Estimated by a model fitted to DFT

With ML-estimated DFT-HSE06, we obtain for beryllium replacing hafnium paired with rhenium replacing hafnium in ferroelectric orthorhombic HfO2 a binding energy (positive if they attract) (Be_Hf(-2) + Re_Hf(-3) → Be_Hf–Re_Hf(-5)) of -0.51 eV.

Calculations on palladium at a substitutional site paired with interstitial nickel in Si with ML-DFT-HSE06 yield a binding energy (positive if they attract) (Pd_Si(-1) + Ni_i(0) → Pd_Si–Ni_i(-1)) of 0.53 eV.

With surrogate DFT-HSE06, we obtain for lutetium replacing boron paired with silicon replacing arsenic in cubic AsB (F-43m) a binding energy (positive if they attract) (Lu_B(0) + Si_As(-1) + h⁺ → Lu_B–Si_As(0)) of 0.28 eV.

With ML-estimated DFT-HSE06, we obtain for calcium replacing magnesium paired with a magnesium vacancy in MgO a binding energy (positive if they attract) (Ca_Mg(0) + v_Mg(-1) → Ca_Mg–v_Mg(-1)) of 0.41 eV.